Estimates for ideal, clean interfaces

the cubic MgPd (110)/tetragonal LaOCl (001) interface was studied in surrogate r2SCAN+rVV10 (remark: this method failed a lab check: work of separation), where its work per unit area to separate the interface into two free surfaces equals 0.39 J/m2.
the rhombohedral KErTe2 (10-14)/cubic SiC2N4 (110) interface was studied in surrogate r2SCAN+rVV10, where its work per unit area to separate the interface into two free surfaces equals 0.36 J/m2.
P63/mmc Mg(0001) on P4/mmm MnPt(110) was studied in surrogate r2SCAN+rVV10, where its work per unit area to separate the interface into two free surfaces equals 2.79 J/m2.
the cubic Mo3Ge (111)/monoclinic V2O5 (001) interface was studied in surrogate r2SCAN+rVV10 (remark: this method failed a lab check: work of separation), where its work per unit area to separate the interface into two free surfaces equals 3.03 J/m2.
P42/mnm CoF2(100) on P-3m1 Tm2O2S(0001) was studied in surrogate r2SCAN+rVV10, where its work per unit area to separate the interface into two free surfaces equals 1.01 J/m2.
a Ti (0001) coating on WO2 (100) (tugarinovite structure) was studied in surrogate r2SCAN+rVV10 (remark: this method has passed no lab check, and failed one on pairs that react), where its reversible work per unit area to separate the interface into two free surfaces equals 3.79 J/m2.
the cubic Pd3Sn (111)/trigonal SrZn2P2 (0001) interface was studied in surrogate r2SCAN+rVV10 (remark: this method failed a lab check: work of separation), where its work per unit area to separate the interface into two free surfaces equals 1.45 J/m2.
the orthorhombic SrSnO3 (001)/orthorhombic BaTiO3 (010) interface was studied in surrogate r2SCAN+rVV10, where its work per unit area to separate the interface into two free surfaces equals 2.89 J/m2.
Within surrogate r2SCAN+rVV10, the tetragonal Zr2Si (001)/orthorhombic TaB (010) interface is found to have a work per unit area to separate the interface into two free surfaces of 5.35 J/m2.
Within surrogate r2SCAN+rVV10, the cubic LaH2 (111)/cubic Ni (110) interface is found to have a work per unit area to separate the interface into two free surfaces of 3.08 J/m2.
P6/mmm TiB2(10-12) on P63/mmc WB2(0001) was studied in surrogate r2SCAN+rVV10, where its work per unit area to separate the interface into two free surfaces equals 5.22 J/m2.
Within surrogate r2SCAN+rVV10, the cubic Pd (111)/cubic Pb (110) interface is found to have a work per unit area to separate the interface into two free surfaces of 2.63 J/m2.
Within surrogate r2SCAN+rVV10, the trigonal BiPO4 (10-10)/cubic NaI (110) interface is found to have a work per unit area to separate the interface into two free surfaces of 0.56 J/m2.
R-3m Pt2Te3(0001) on I4/mcm TlInTe2(211) was studied in surrogate r2SCAN+rVV10 (remark: this method failed a lab check: work of separation), where its work per unit area to separate the interface into two free surfaces equals 0.32 J/m2.
I4/mmm Pt2Si(100) on Pm-3m YbHg(100) was studied in surrogate r2SCAN+rVV10, where its work per unit area to separate the interface into two free surfaces equals 3.36 J/m2.
the cubic SrTe (100)/tetragonal PtS (001) interface was studied in surrogate r2SCAN+rVV10, where its work per unit area to separate the interface into two free surfaces equals 0.42 J/m2.